{"compound": "CaGaP", "space_group": "Pnma", "system": "(010) surface", "method": "ML-r2SCAN+rVV10", "surface energy [J/m²]": 0.90}
{"compound": "Sc3PaTi4Ge8O4", "space_group": "R-3m", "method": "ML-r2SCAN", "predicted energy gap [eV]": 0.00}
{"compound": "GaBO2", "space_group": "P41", "method": "ML-r2SCAN", "hole effective mass mh* [m_e]": 1.31}
{"compound": "Ga2S3", "space_group": "P21/c", "method": "ML-HSE06", "ε∞": 4.76}
{"compound": "(001) LiSr2ReN4 surface", "space_group": "P21/m", "system": "from the bulk band edges", "method": "ML-HSE06", "ionization potential [eV]": 3.68}
{"compound": "N-terminated diamond (111) covered by CoGa", "method": "ML-r2SCAN", "energy per unit interface area [J/m²]": 4.46}
{"compound": "crystalline HfTa on amorphous HfO2 with 2 O/nm² between them", "method": "ML-r2SCAN", "remark": "a learned potential made the glass", "unrelaxed work of separation [J/m²]": 3.54}
{"compound": "Ca2TiMoO6", "space_group": "P-1", "method": "ML-r2SCAN+U", "predicted energy gap [eV]": 0.96}